Ga2HgSe4 (I-4, tetragonal) by ML-r2SCAN+rVV10 and r2SCAN => max. piezo charge constant d (shear mode) 10.1 pC/N